# Properties predicted by machine learning for possibly hypothetical materials (not calculations)

[ML-hybrid DFT (HSE06)] trigonal TiMoSe₂S₂ (space group P3m1): predicted energy band gap = 0.0 eV
[ML-r2SCAN+rVV10] triclinic MgZn₈SnTe₈Se₂ (space group P-1): electron effective mass m* = 0.3 m_e
[ML-DFT (r2SCAN)] Ag(Cl) alloy at 600 K: free energy of grain boundary segregation = -0.5 eV
[ML-DFT (r2SCAN)] hexagonal LaScGa₄ (space group P6/mmm): predicted energy band gap = 0.0 eV